Surrogate-model predictions

* P-3m1 SrMg2Sb2(0001) on I4/mmm Sr4P2O(101): surrogate r2SCAN+rVV10 work of separation 1.07 J/m^2
* PtSn2 (110) deposited on PdS (101): surrogate r2SCAN+rVV10 (remark: this method failed a lab check: work of separation) work of separation 1.41 J/m^2
* CoAl (110) deposited on SrTl (110): surrogate r2SCAN+rVV10 work of separation 2.13 J/m^2
* SrPd5 (10-10) deposited on SnSe (100) (Pnma): surrogate r2SCAN+rVV10 (remark: this method failed a lab check: work of separation) work of separation 1.9 J/m^2
* Nb3Pt (100) deposited on SrSn2As2 (0001): surrogate r2SCAN+rVV10 work of separation 2.17 J/m^2
* Ca (111) coating on B-terminated VB2 (0001): surrogate r2SCAN+rVV10 (remark: this method has passed no lab check, and failed one on pairs that react) work of separation 3.28 J/m^2
* P-6m2 WC(10-11) on Fm-3m HfO2(110): surrogate r2SCAN+rVV10 (remark: this method failed a lab check: work of separation) work of separation 2.12 J/m^2
* Li3P (10-10) deposited on hexagonal BN (0001): surrogate r2SCAN+rVV10 work of separation 0.23 J/m^2
* TaSi2 (0001) deposited on MgGeP2 (110): surrogate r2SCAN+rVV10 (remark: this method failed a lab check: work of separation) work of separation 1.88 J/m^2
* Re (0001) deposited on Nb3Au (111): surrogate r2SCAN+rVV10 work of separation 4.47 J/m^2
* Y2C3 (100) deposited on TiAlN2 (110) [rock salt (100)]: surrogate r2SCAN+rVV10 work of separation 1.38 J/m^2
* hexagonal MoTe2 (0001) deposited on hexagonal CdS (10-10): surrogate r2SCAN+rVV10 work of separation 0.3 J/m^2